silver (Ag) (R-3m), tungsten dissolved at low concentration | ML-r²SCAN+rVV10 | heat of solution with respect to the pure elemental solute: 3.37 eV
Y6BiS4 (Cmcm) | ML-r²SCAN+rVV10 | ω_p: 2.32 eV
aluminum nitride (AlN) (P63mc), Be replacing Al | ML-PBE0 (remark: further charges may be stable) | ε(0/-) − E_v: 1.32 eV
monolayer GeSe on Au(100) | ML-r²SCAN+rVV10 | unrelaxed W_sep: 1.03 J/m2
Sr3SO4Br2 (Amm2) | ML-r2SCAN | formation enthalpy: -2.58 eV/atom
S47Te40Zr8Si5 glass | ML-r²SCAN+rVV10 (remark: a learned potential made the glass) | density: 4.10 g cm⁻³
orthorhombic ScGe2(010)/tetragonal CaZnF4(001) | ML-r²SCAN+rVV10 with HSE06 band edges (remark: this method failed a lab check) | Φ_Bn: 0.91 eV
Ta2O5-TiO2-SiO2 glass (molar ratio 43.9:40.3:15.8) | ML-r²SCAN+rVV10 (remark: a learned potential made the glass) | ΔE_f: -3.08 eV/atom
PbSnO3–LaGa0.5Y0.5O3 heterointerface (substrate: La0.5Y0.5ScO3(001)) | an ML model of a dielectric-dependent hybrid + spin-orbit coupling (remark: this method failed a lab check) | conduction band offset (second layer relative to the first layer): 3.10 eV
Ag3TaTe4 (P-43m), Sb replacing Te | ML-r²SCAN with HSE06 band edges (remark: further charges may be stable) | ε(+/0) − E_v: 0.03 eV
LiTbSe2 (P1) | ML-r2SCAN | ε_∞: 6.15
cubic Au(100) deposited on trigonal Ba3MgNb2O9(01-11) | ML-r²SCAN+rVV10 (remark: this method failed a lab check) | interface separation energy: 0.99 J/m2
Ca3Cu8Sn3Pt4 (Pmm2) | ML-PBEsol | bulk modulus B_0: 111 GPa
Ge61Se29As10 glass | ML-r²SCAN+rVV10 (remark: a learned potential made the glass) | ΔE_f: 0.02 eV/atom
amorphous Ti53B47 oxide | ML-r2SCAN (remark: a learned potential made the glass) | static dielectric constant: 13.6
Au(BrO2)(BrO3)4 (P21/c) | ML-r²SCANh | static dielectric constant: 6.9
Ni3Si on amorphous HfO2 | ML-r2SCAN (remark: a learned potential made the glass) | rigid work of separation: 1.73 J/m2
LaCo2B2C (I4/mmm) | ML-r2SCAN | bulk modulus B_0: 168 GPa
Sr4ONH2 (P3) | ML-HSE06 | predicted E_gap: 0.16 eV
CrFe7Cu8IrRh7 (P-31m) | ML-r2SCAN | G-modulus: 76 GPa
Zr3NbC4 (C2/m), (010) surface | ML-r2SCAN | work function φ: 3.39 eV
NaLi2YBi2 (P-3m1), interstitial Li | ML-HSE06 (remark: further charges may be stable) | ε(+/0) − E_v: 0.22 eV
titanium arsenide (TiAs) (I41md), (103)-oriented surface | ML-PBEsol | surface energy: 1.50 J/m2
Sr2In24Sn12Pd (P21/c) | ML-r2SCAN | bulk modulus B_0: 42.8 GPa